ML estimates for materials that may not exist.

Within ML-r2SCAN, SrAl3Ge2 in P31m is found to have an elastic shear modulus of 30.6 GPa. Al7SiSe5 in P4/nmm was studied in ML-r2SCAN, where its elastic shear modulus equals 20.5 GPa. Within ML-r2SCAN, Ba3Sr in Immm is found to have an elastic shear modulus of 5.6 GPa. Rh2MgAs in P2_1/c was studied in ML-r2SCAN+rVV10, where its elastic shear modulus equals 56 GPa. Within ML-r2SCAN, Ti2NbRu in P63/mmc is found to have an elastic shear modulus of 59 GPa. Within ML-r2SCAN+rVV10, BaAg2GaS4 in I222 is found to have an elastic shear modulus of 21.7 GPa. Pd3Ag5 in P-4m2 was studied in ML-r2SCAN, where its elastic shear modulus equals 40.2 GPa. Within ML-r2SCAN, CuCoAt6 in R-3 is found to have an elastic shear modulus of 8.2 GPa.